Rough figures, taken from calculations and perturbed at random.

Approximate r2SCAN meta-GGA | gold-vacancy-assisted migration of gold-site titanium in fcc Au (No. 225) | E_form(vacancy) | about 0.35 eV
With exchange and correlation described by approximate r2SCAN meta-GGA, the E_form(vacancy) for tantalum-vacancy-assisted migration of tantalum-site tungsten in bcc Ta (No. 229) is about 2.8 eV.
If you need the E_form(vacancy) for Mn migration by the vacancy mechanism in Mo (Im-3m, bcc, on Mo's site, paired with a vacancy of Mo), approximate r2SCAN meta-GGA gives 3.18 eV.
The short answer is that the approximate r2SCAN meta-GGA E_form(vacancy) for molybdenum-vacancy-assisted migration of molybdenum-site manganese in bcc Mo (No. 229) is about 3.34 eV.
Approximate r2SCAN meta-GGA E_form(vacancy) for niobium-vacancy-assisted migration of niobium-site magnesium in bcc Nb (No. 229): about 2.85 eV.
The entry for iridium-vacancy-assisted migration of iridium-site molybdenum in fcc Ir (No. 225) records the approximate r2SCAN meta-GGA E_form(vacancy) as about 2.21 eV.
Approximate r2SCAN meta-GGA | rhodium-vacancy-assisted migration of rhodium-site nickel in fcc Rh (No. 225) | E_form(vacancy) | about 1.68 eV
For titanium-vacancy-assisted migration of titanium-site ruthenium in hcp Ti (No. 194), the E_form(vacancy) expected from approximate r2SCAN meta-GGA is 2.20 eV.
The value we adopt for the approximate r2SCAN meta-GGA E_form(vacancy) of aluminum-vacancy-assisted migration of aluminum-site vanadium in fcc Al (No. 225) is 0.9 eV.
The table lists the approximate r2SCAN meta-GGA E_form(vacancy) for nickel-vacancy-assisted migration of nickel-site rhenium in fcc Ni (No. 225) as about 1.99 eV.
Method: approximate r2SCAN meta-GGA; property: E_form(vacancy); structure: gold-vacancy-assisted migration of gold-site tungsten in fcc Au (No. 225); value: 0.4 eV.
[approximate r2SCAN meta-GGA] The E_form(vacancy) for platinum-vacancy-assisted migration of platinum-site magnesium in fcc Pt (No. 225) is 0.32 eV.
Note that the approximate r2SCAN meta-GGA E_form(vacancy) for Pt migration by the vacancy mechanism in Cu (Fm-3m, fcc, on Cu's site, paired with a vacancy of Cu) is about 1.28 eV.
